Compound & Space group & Case & Theory & Remark & Result \\
\hline
SrTiSn4N7 & P63mc & - & ML-r2SCAN & - & predicted energy band gap 0.00 eV \\
LiZn$_{2}$SiTe$_{4}$ & I-42m, No. 121 & - & ML-r²SCAN+rVV10 & - & direction-averaged phonon thermal conductivity of the isotopically pure crystal at 300 K from the Boltzmann transport equation with r2SCAN 4.7 W m⁻¹ K⁻¹ \\
InTaO4 & Pbcn & O vacancy & ML-HSE06 & further charges may be stable & ε(+/0) − E$_{v}$ 3.44 eV \\
Hf$_{2}$Pd on β-Ga$_{2}$O$_{3}$(100) & - & - & ML-r²SCAN with HSE06 band edges & this method failed a lab check & φ$_{Bn}$ 0.06 eV \\